# Values estimated by a neural network for known or invented materials (not calculations)

According to ML-r2SCAN with HSE06 band edges, a germanium monovacancy (V_Ge) in ZnGe8S (Imm2, orthorhombic) (Δμ at the growth limit of lowest defect ΔHf) (remark: further charges may be stable) has a formation energy (EF = Eg/2) of 1.94 eV.
At the ML-r2SCAN meta-GGA level, Mo with Zr in solid solution (850 K) shows a free energy of solute segregation to grain boundaries of -0.59 eV.
According to ML-HSE06 with spin–orbit coupling, the In0.3125Ga0.6875As0.5P0.5/Al0.625Ga0.375As0.4375Sb0.5625 heterojunction grown on InP(001) (remark: this method failed a lab check) has a ΔEv (In0.3125Ga0.6875As0.5P0.5 relative to Al0.625Ga0.375As0.4375Sb0.5625) of -0.23 eV.
At the ML-r2SCAN with HSE06 band edges level, Ti2Pd on N-terminated diamond(001) (remark: this method failed a lab check) shows an n-type Schottky barrier of 3.41 eV.
At the ML-r2SCAN meta-GGA level, Rh3SbTe2 (Cmcm, orthorhombic) shows a plasma energy of 4.00 eV.
At the ML-HSE06 hybrid DFT level, ScYO3 (P2_1/m, monoclinic) shows an electronic dielectric constant of 3.47.
At the ML-r2SCAN+U level, AgMn6(Ta3O10)(Ta2O7)2 (P21) shows a predicted band gap of 2.27 eV.
According to ML-r2SCAN+rVV10 with HSE06 band edges, CaO(100) (Fm-3m) covered by La2BiO2(103) (I4/mmm) (remark: this method failed a lab check) has an n-type Schottky barrier of 2.33 eV.
At the ML-r2SCAN meta-GGA level, crystalline Mo3Ti on amorphous HfO2 (remark: a learned potential made the glass; this method failed a lab check) shows an effective workfunction Φ_eff of 3.90 eV.
According to ML-r2SCAN meta-GGA, Sc2Si2Se (01-12) (R3m, rhombohedral) has a work function Φ of 4.11 eV.
According to ML-HSE06 hybrid DFT, Zn3MnS4 (C2/c) has a predicted band gap of 3.37 eV.
At the ML-r2SCAN+rVV10 level, Zr21.4La9.6Ba5.9O63.1 glass (remark: a learned potential made the glass) shows a dens. of 5.58 g cm⁻³.
At the ML-r2SCAN meta-GGA level, the Ti5Si3–GaN(000-1) interface shows an interfacial energy γ of 0.45 J m⁻².
At the ML-r2SCAN meta-GGA level, LiMg2ZnInO5 (P1, triclinic) shows an electron effective mass m* of 0.36 m_0.
According to ML-r2SCAN meta-GGA, La20Si9Ge3N4 (P4/ncc, tetragonal) has an intrinsic resistivity at 300 K of 276 μΩ cm.
According to ML-r2SCAN meta-GGA, Al8Ge4Te3S (Fddd, orthorhombic) has a predicted band gap of 0.89 eV.
At the ML model of the study of a defect (r2SCAN, against HSE06's band edges, with one trapped carrier's self-interaction removed) level, antisite hafnium on the calcium sublattice (Hf_Ca) in Ca4Zr3HfO12 (I4mm, tetragonal) (remark: further charges may be stable) shows a mid-gap defect formation energy in the most favourable chemical-potential limit of -2.51 eV.
According to ML-r2SCAN meta-GGA, ZnTi4C3 (0001) (P6_3/mmc, hexagonal) has a specific surface energy of 1.73 J m⁻².
According to ML-r2SCAN meta-GGA, Sr7Ir4Pd16Pt12O (P-4m2, tetragonal) has a plasma energy of 2.82 eV.
At the ML-r2SCAN+rVV10 level, Al32.3Na6.4B3.8O57.4 glass (remark: a learned potential made the glass) shows a dens. of 2.83 g cm⁻³.
At the ML-r2SCAN+rVV10 level, indium-germanium-selenium glass (8 at.% In, 14 at.% Ge and 78 at.% Se) (remark: a learned potential made the glass) shows a dens. of 4.47 g cm⁻³.
According to ML-r2SCAN+rVV10, K2Se3(110) (Cmc2_1) covered by Nb(110) (Im-3m) (remark: this method failed a lab check) has an ideal work of separation of 2.76 J m⁻².
According to ML-r2SCAN meta-GGA, the Pt3Te4–InGaP2(001) interface has an interfacial energy γ of 0.50 J m⁻².
At the ML-r2SCAN+rVV10 with HSE06 band edges level, a Ca(111) coating on Zr-terminated CaZrO3(010) shows an n-type Schottky barrier of 0.77 eV.
According to ML-DFT (PBEsol), Lu3SiC (100) (Cmcm, orthorhombic) has a specific surface energy of 1.41 J m⁻².
At the ML-r2SCAN with HSE06 band edges level, the AuSn–Cd2SeTe(001) interface (remark: this method failed a lab check) shows an n-type Schottky barrier of 0.04 eV.
According to ML-r2SCAN meta-GGA, Ca4SnTe5 (P2_1/m, monoclinic) (remark: without LO-TO splitting) has a highest phonon wavenumber at q = 0 (without LO–TO splitting) of 195 cm-1.
At the ML-r2SCAN+rVV10 level, Sr2ZnSnSe5 (Cmc2_1, orthorhombic) shows a G-modulus of 21.8 GPa.
At the ML-r2SCAN+rVV10 level, gallium-antimony-tellurium glass (5 at.% Ga, 33 at.% Sb and 62 at.% Te) (remark: a learned potential made the glass) shows an E_form of -0.03 eV atom⁻¹.
According to ML-r2SCAN+rVV10, Si27.8Sr5.6Hf1.8O64.8 glass (remark: a learned potential made the glass) has a Young modulus of 65 GPa.
At the ML-r2SCAN+rVV10 level, C2H14N2O16P4Sc2 (P2/c, monoclinic) shows an enthalpy of formation of -1.71 eV atom⁻¹.
According to ML-r2SCAN meta-GGA, Ba3C3Te (I-4m2, tetragonal) has a hole effective mass of 0.90 m_0.